Estimates, from a fitted model

For each compound: ML-estimated low-frequency dielectric constant; ML-estimated mean atomic volume [Å³]; ML-estimated thermal conductivity [W/(m K)]; ML-estimated Debye temperature [kelvins]; ML-estimated highest phonon frequency [wavenumbers]
K2MgP4S4: 9.3, 24, 1.5, 261, 520
BaTi2PbO6: 327, 12.7, 2.3, 365, 740
PrMg3Sb3: 21.6, 29, 2.6, 253, 260
Mg0.92CrFeNi0.08O4 (Fd-3m): 12.1, 10.5, 7.8, 598, 690
CeV2H2O6: 17.9, 10.4, 2.2, 454, 1900
SrHf0.27Ti0.73O3: 155, 12.4, 4.6, 495, 780
Hf3PbO8: 20.1, 12.1, 4.3, 384, 740
I0.95H0.05F5: 5.9, 15.6, 0.75, 174, 850
O4PbTe: 26.1, 14.2, 2.0, 274, 760
Ce2MnNiO6: 20.6, 11.5, 3.1, 415, 620
Ba5Mg2Ag2B4O14: 11.7, 13.8, 1.7, 340, 1200
LiH5CSeBrO4: 5.6, 12.1, 0.9, 256, 3500
BaMo0.09W0.91O4: 9.3, 16.4, 2.9, 264, 940
NaBiCrWO8: 25.5, 13.5, 1.4, 297, 950
NaVSe3 (Pnma): 13.4, 24, 0.8, 173, 340
Fe0.4Ga1.6S3O19.75H15.5: 5.8, 9.4, 2.0, 399, 3400
Ti0.25Zr0.125Sn0.125Hf0.25C0.25Cl2: 9.4, 26, 1.2, 178, 760
Al2CoS4 (Fd-3m): 11.3, 17.7, 2.9, 430, 450
STe: 18.6, 28, 1.9, 166, 320